Approximate values: calculated results with some random noise added.

Here the ΦBp for diamond(110) covered by W₂B (remark: this method failed its lab check) is given by approximate r²SCAN with HSE06 band edges as about 2.07 eV.
In the approximate r²SCAN+rVV10 with HSE06 band edges description of Fm-3m HfO2(110) on Ia-3 Dy2O3(110) (remark: 4f levels left out), the valence band step from Dy₂O₃ to HfO₂ is 0.39 eV.
Turning to monolayer MoSi₂N₄ stacked on monolayer WSTe, the approximate r²SCAN+rVV10 with HSE06 band edges conduction band step from WSTe to MoSi₂N₄ amounts to about -1.27 eV.
[approximate HSE] The transition level ε(-1/-2) measured from the VBM for a complex of Cl incorporated on the O sublattice and Ca incorporated on the Zr sublattice (Cl_O–Ca_Zr) in monoclinic ZrO₂ (P2₁/c) is about 4.9 eV.
For Al0.6875Ga0.3125Sb/In0.8125Ga0.1875As0.8125Sb0.1875 on GaSb(001), we find the approximate HSE06+SOC valence band step from In₀.₈₁₂₅Ga₀.₁₈₇₅As₀.₈₁₂₅Sb₀.₁₈₇₅ to Al₀.₆₈₇₅Ga₀.₃₁₂₅Sb to be about 0.18 eV.
This section concerns substitutional Al on the Ga or In site at the In₀.₂₅Ga₀.₇₅As/GaAs(001) heterointerface (1.56×10¹⁴/cm²), whose change in band lineup (In₀.₂₅Ga₀.₇₅As minus GaAs) in approximate HSE is about 0.0 eV.
Applied to a complex of Si incorporated on the Ga sublattice and S incorporated on the O sublattice (Si_Ga–S_O) in β-Ga₂O₃, approximate HSE gives the binding energy of the complex (positive if bound) for neutral pair from neutral constituents as -1.4 eV.
What does approximate HSE give for the binding energy of the complex (positive if bound) for (Al_Si-Hᵢ)⁺¹ formed from Al_Si⁰ + Hᵢ⁺¹ of a complex of H at an interstitial site and Al incorporated on the Si sublattice (Hᵢ–Al_Si) in tetragonal HfSiO₄ (I4₁/amd)? 0.5 eV.
This section concerns migration of the Cl_F–V_F pair in fluorite-type CaF₂ (+1 charge state), whose E_mig for 3D diffusion in approximate r²SCAN is about 0.64 eV.
Turning to K in Rh at 900 K, the approximate r²SCAN grain boundary segregation energy for the lowest-energy site amounts to about -1.96 eV.
Note on substitutional As on Si site 3 of plane 3, with 4 Si nearest neighbors, in sample 2 of an amorphous Co₀.₅₀Si₀.₅₀ contact to Si: dopant segregation energy referenced to the bulk with approximate HSE06+SOC is -0.86 eV.
Approximate HSE puts the binding energy of the complex (positive if bound) for (Al_Zn-N_O)⁺¹ formed from Al_Zn⁺¹ + N_O⁰ for Al on Zn's site next to N on O's site in wurtzite ZnO (P63mc) at about -0.2 eV.
The entry for Mg(OH)2 on MoSe2 records the approximate r²SCAN+rVV10 with HSE06 band edges conduction band step from MoSe₂ to Mg(OH)₂ as 3.02 eV.
